compound & space group & system & functional & remark & result \\
\hline
bilayer As2Te2S & - & - & ML-r2SCAN+rVV10 & this method failed a lab check & separation energy per unit area 0.326 J/m2 \\
Si0.5Ge0.5/Si0.25Ge0.75 on InP(001) & - & - & ML-HSE06 with spin–orbit coupling & this method failed a lab check & conduction band offset of Si0.25Ge0.75 with respect to Si0.5Ge0.5 0.17 eV \\
aluminum & - & isolated Te impurity & ML-r2SCAN & - & E_sol relative to the pure solute element 1.79 eV \\
X1-lanthanum oxyorthosilicate & - & Zr(La) center & ML-r2SCAN with HSE06 band edges & further charges may be stable & acceptor ionization energy (-/0) 5.73 eV \\
TaLaSbO6 & P42/mnm & - & ML-HSE06 & - & predicted E_g 0.33 eV \\
glassy Fe60Y11B29 (at.%) & - & - & ML-r2SCAN & a learned potential made the glass; the modulus is about 15% above a fully relaxed glass's & elastic modulus 146 GPa \\
GaInCu2Te2Se2 & C2 & Fe(Cu) center & ML-r2SCAN+rVV10 with HSE06 band edges & further charges may be stable & (0/+) CTL above the VBM 0.76 eV \\
Tb-Pu-Ga-Fe compound Tb2PuGa8Fe & P4/mmm & - & ML-r2SCAN & 4f levels left out & predicted E_g 0.00 eV \\
Zr50B15P35 glass (at.%) & - & - & ML-r2SCAN & a learned potential made the glass & density 5.52 g/cm^3 \\
protactinium niobium boride Pa4Nb2B5 & C2/m & - & ML-r2SCAN & - & predicted E_g 0.00 eV \\
Tb on top of AlGaN2 (000-1) & - & - & ML-r2SCAN & - & interfacial energy σ -1.86 J/m2 \\
Ta21Fe7Si72 glass (at.%) & - & - & ML-r2SCAN & a learned potential made the glass & density 7.21 g/cm^3 \\
dysprosium aluminum germanide DyAlGe & Cmce & - & ML-r2SCAN & - & modulus of rigidity 59 GPa \\
BaLi2F8 & C2 & - & ML-r2SCAN & without LO-TO splitting & highest phonon wavenumber at q = 0 (without LO–TO splitting) 636 cm-1 \\
AuSn2C2N & P42/nnm & - & ML-HSE06 & - & predicted E_g 0.00 eV \\
interface of YGaO3 with SrHf0.25Ti0.75O3 on SrTiO3(001) & - & - & an ML model of a dielectric-dependent hybrid with spin–orbit coupling & this method failed a lab check & conduction band offset of SrHf0.25Ti0.75O3 with respect to YGaO3 -2.06 eV \\
Ge49Si17Se34 glass (at.%) & - & - & ML-r2SCAN+D3 & a learned potential made the glass & predicted band gap excluding tail states 1.37 eV \\
CoFeMoNbSi2 & Pmn21 & - & ML-r2SCAN & - & predicted E_g 0.00 eV \\
interface of SrSnO3 with BiYO3 on SrHf0.25Ti0.75O3(001) & - & - & an ML model of a dielectric-dependent hybrid with spin–orbit coupling & this method failed a lab check & valence band offset of SrSnO3 with respect to BiYO3 -1.90 eV \\
SbNS & P21/c & - & ML-r2SCAN+rVV10 & - & directionally averaged lattice thermal conductivity κ_l at 300 K for a monoisotopic composition (Peierls–Boltzmann equation, r2SCAN) 1.62 W/m·K \\
Rb2TeS2 & Cmc21 & - & ML-HSE06 & - & predicted E_g 1.88 eV \\
(1 1 0) Cl2O2S surface & Pnnm & from the bulk band edges & ML-r2SCAN & - & ionization potential (IP) 7.76 eV \\
Pbcn Mo2C(010) on R-3m Ba3V2O8(01-15) & - & - & ML-r2SCAN+rVV10 with HSE06 band edges & this method failed a lab check & n-type barrier height 0.95 eV \\
indium hafnium nitride InHf3N5 & P-1 & 300 K & ML-r2SCAN & - & monoisotopic lattice thermal conductivity 6.6 W/m·K \\